Estimated by a model fitted to DFT

ML-estimated HSE06 predicts that Mg substituting for Hf paired with an O interstitial in monoclinic HfO2 has a binding energy associated with Mg_Hf(0) + O_i(+1) → Mg_Hf–O_i(+1) of 1.33 eV.
ML-estimated HSE06 predicts that substitutional Au on the C sublattice next to substitutional Pt on the Si sublattice in 4H-SiC (P63mc) (remark: shallow levels aren't counted) has a transition level for 0/-1 relative to the VBM of 1.33 eV.